crystal, symmetry, case, functional, result
(201̄) KCuPdS₅ surface, P2₁/m, from the bulk band edges, ML-r2SCAN+rVV10, ionization energy 4.41 eV
bismuth orthotantalate, P2/c, -, ML-r2SCAN, low-frequency dielectric constant 51.9